Machine-learning estimates, not calculations

| formula | functional | remark | interfacial work of separation [J m-2] |
|---|---|---|---|
| IrSi (011)/Ir (111) junction | surrogate r2SCAN+rVV10 | - | 3.85 |
| LaGaO3 (100) with an Os (0001) overlayer | surrogate r2SCAN+rVV10 | this method failed a lab check: a work of adhesion's change between two substrates | 1.6 |
| InTe (111)/Ni (111) junction | surrogate r2SCAN+rVV10 | - | 1.92 |
| Zr (10-10)/RuAl (100) junction | surrogate r2SCAN+rVV10 | - | 5.82 |
| NbAs2 (20-1)/Zr3Te (110) junction | surrogate r2SCAN+rVV10 | - | 3.46 |
| NiSb (10-11)/Li2O (111) junction | surrogate r2SCAN+rVV10 | this method failed a lab check: work of separation | 0.91 |
| V (100)/BaMoO3 (100) junction | surrogate r2SCAN+rVV10 | - | 3.95 |
| Au (111)/Rb2Se (111) junction | surrogate r2SCAN+rVV10 | this method failed a lab check: work of separation | 0.45 |
| Ta-terminated Ta2N (10−11) with a Re (0001) overlayer | surrogate r2SCAN+rVV10 | this method has passed no lab check, and failed one on pairs that react | 4.98 |
| Pm-3m TiRe(110) on I4/m Ti5Te4(110) | surrogate r2SCAN+rVV10 | - | 2.49 |
| NbIr3 (100)/TaNi3 (010) junction | surrogate r2SCAN+rVV10 | - | 5.22 |
| LiOH (001)/PrOCl (001) junction | surrogate r2SCAN+rVV10 | - | 0.2 |
| Fe (110)/Hf2Si (101) junction | surrogate r2SCAN+rVV10 | - | 3.57 |
| Co2MnGe (110)/tetragonal PbTiO3 (210) junction | surrogate r2SCAN+rVV10 | this method failed a lab check: work of separation | 1.67 |
| VNi3 (001)/CoPt (001) junction | surrogate r2SCAN+rVV10 | - | 5.26 |
| MoC (10-10)/Ti3B4 (001) junction | surrogate r2SCAN+rVV10 | - | 4.87 |
| I4/mcm Ta2Si(211) on P63/mmc Ta2AlC(0001) | surrogate r2SCAN+rVV10 | - | 5.24 |
| Fm-3m ScSe(100) on P6322 Ni3N(0001) | surrogate r2SCAN+rVV10 | - | 2.72 |
| CdCN2 (01-12)/Zn3Mo2O9 (001) junction | surrogate r2SCAN+rVV10 | - | 0.76 |
| V (100)/CaTi2O4 (010) junction | surrogate r2SCAN+rVV10 | - | 3.24 |
| NiB (111)/Ta2Si (112) junction | surrogate r2SCAN+rVV10 | - | 4.16 |
| P6/mmm CoSn(10-10) on P63/mcm Ta5N6(10-10) | surrogate r2SCAN+rVV10 | - | 3.25 |
| K3As (10-11)/BaSiO3 (001) junction | surrogate r2SCAN+rVV10 | - | 0.46 |
| ScRh3 (110)/CuGaS2 (103) junction | surrogate r2SCAN+rVV10 | this method failed a lab check: work of separation | 2.53 |
| TaN-terminated ε-TaN-type TaN (0001) with a Ta (110) overlayer | surrogate r2SCAN+rVV10 | this method has passed no lab check, and failed one on pairs that react | 4.36 |
| ScAl3 (110)/NbIr3 (100) junction | surrogate r2SCAN+rVV10 | - | 4.98 |
| TiRu (110)/CoB (001) junction | surrogate r2SCAN+rVV10 | - | 4.63 |
| Zr-terminated ZrB2 (0001) with an Ir (111) overlayer | surrogate r2SCAN+rVV10 | this method has passed no lab check, and failed one on pairs that react | 5.92 |
| CoSi2 (111)/hexagonal MoS2 (0001) junction | surrogate r2SCAN+rVV10 | this method failed a lab check: work of separation | 0.37 |
| Pm-3n Nb3Au(100) on Fd-3m LaRh2(110) | surrogate r2SCAN+rVV10 | - | 4 |
| Ni3Sn4 (20-1)/Ta (111) junction | surrogate r2SCAN+rVV10 | - | 3.6 |
| Zr2InN (0001)/ZrC (100) junction | surrogate r2SCAN+rVV10 | - | 3.33 |